BaGaSi5O2N7 (space group P1), at 300 K; ML-DFT-r2SCAN; isotopically pure lattice thermal conductivity: 6.7 W/(m K)
ZrZn2IrSO9 (space group P1); ML-DFT-r2SCAN; mean lattice thermal conductivity with one isotope of each element at 300 K by the Boltzmann equation in r2SCAN: 3.01 W/(m K)
AgZnAlTe3 (space group C2/c), temperature: 300; ML-DFT-r2SCAN; mean lattice thermal conductivity with one isotope of each element at 300 K by the Boltzmann equation in r2SCAN: 2.02 W/(m K)
CsNa2Au3Sb2 (space group R-3m); ML-r²SCAN+rVV10; mean lattice thermal conductivity with one isotope of each element at 300 K by the Boltzmann equation in r2SCAN: 0.50 W/(m K)
TiSbSe3 (space group Pnma), at 300 kelvin; ML-DFT-r2SCAN; isotopically pure lattice thermal conductivity: 1.44 W/(m K)
Pb4Sn2TaPO13 (space group P21), temperature: 300; ML-DFT-r2SCAN; mean lattice thermal conductivity with one isotope of each element at 300 K by the Boltzmann equation in r2SCAN: 0.86 W/(m K)
AgAl5S8 (space group P-42m), at 300 kelvin; ML-DFT-r2SCAN; isotopically pure lattice thermal conductivity: 3.7 W/(m K)
Ba3Ta2O8 (space group C2/m); ML-DFT-r2SCAN; mean lattice thermal conductivity with one isotope of each element at 300 K by the Boltzmann equation in r2SCAN: 2.06 W/(m K)